Estimates for ideal, clean interfaces

When P6/mmm MgB2(10-10) on Pm-3m HoTl(111) is calculated with ML-estimated r2SCAN+rVV10, the work of separation is 3 J m⁻².
We ran ML-estimated r2SCAN+rVV10 on scheelite-type LiYF4(101) with a Ru(0001) overlayer (remark: this method failed a lab check: a work of adhesion's change between two substrates) and found that its work of separation is 0.6 J m⁻².
When TmIn3(100) on top of V8N(100) is calculated with ML-estimated r2SCAN+rVV10, the work of separation is 3.4 J m⁻².
When TaRu(101) on top of KO(111) is calculated with ML-estimated r2SCAN+rVV10 (remark: this method failed a lab check: work of separation), the work of separation is 0.5 J m⁻².
When V(110) on top of Co2Si(001) is calculated with ML-estimated r2SCAN+rVV10, the work of separation is 5.4 J m⁻².
When Fm-3m Xe(111) on Fm-3m Cs2ZrCl6(111) is calculated with ML-estimated r2SCAN+rVV10, the work of separation is 0.1 J m⁻².
When I41md TaP(001) on I4/mmm NbGa3(112) is calculated with ML-estimated r2SCAN+rVV10, the work of separation is 4.5 J m⁻².
When Sc2C(01-11) on top of SbI3(0001) is calculated with ML-estimated r2SCAN+rVV10 (remark: this method failed a lab check: work of separation), the work of separation is 1.5 J m⁻².
When CaCl2(010) on top of cubic CdSe(110) is calculated with ML-estimated r2SCAN+rVV10, the work of separation is 0.8 J m⁻².
We ran ML-estimated r2SCAN+rVV10 on Cr3Si(100) on top of AuSn(10-11) and found that its work of separation is 2.9 J m⁻².
We ran ML-estimated r2SCAN+rVV10 on Hf2Si(211) on top of Pt2Si(101) and found that its work of separation is 3.5 J m⁻².
We ran ML-estimated r2SCAN+rVV10 on Ac(111) on top of Ta6S(10-1) and found that its work of separation is 2.5 J m⁻².
We ran ML-estimated r2SCAN+rVV10 on BeSe(100) on top of NaI(100) and found that its work of separation is 0.4 J m⁻².
When LaPt2(110) on top of SrTiO3(110) is calculated with ML-estimated r2SCAN+rVV10 (remark: this method failed a lab check: work of separation), the work of separation is 1.6 J m⁻².
When SmRh(110) on top of ZnSnP2(110) is calculated with ML-estimated r2SCAN+rVV10 (remark: this method failed a lab check: work of separation), the work of separation is 2.2 J m⁻².
We ran ML-estimated r2SCAN+rVV10 on Cmcm ZrSi(010) on Pm-3m TlBr(100) (remark: this method failed a lab check: work of separation) and found that its work of separation is 0.4 J m⁻².